Rough figures, taken from calculations and perturbed at random

When a Si dopant on a Hf site neighboring a Ca dopant on a Hf site (Si_Hf–Ca_Hf) in monoclinic HfO2 (space group P2_1/c) is calculated with approximate HSE (remark: the host may rearrange around Ca_Hf–Si_Hf(+1); a lower state of Ca_Hf–Si_Hf(+1) may be missing; the host may rearrange around Ca_Hf–Si_Hf(0)), the E_CBM - E(+/0) is 5.54 eV.
We ran approximate HSE on a Mg dopant on a Si site neighboring a Mg dopant on a Si site (Mg_Si–Mg_Si) in low quartz (SiO2) (remark: Mg_Si–Mg_Si(-3) may not be converged; Mg_Si–Mg_Si can rearrange into a lower defect) and found that its E_CBM - E(2-/3-) is 2.68 eV.
We ran approximate HSE on B on Ga's site next to a vacancy of N in wurtzite GaN (space group P63mc) and found that its E_CBM - E(3+/+) is 2.5 eV.